Compound  Symmetry  Method  Predicted band gap [eV]
Ti2Pt4In3Sn  P-31m  ML-r2SCAN  0.00
MgCdGe4I12  R-3  ML-r²SCAN+rVV10  2.28
Zr2V5ZnCu14  P-3m1  ML-r2SCAN  0.00
calcium cobalt niobium oxide (Ca2CoNbO6)  P2_1/c  ML-r²SCAN+U  2.32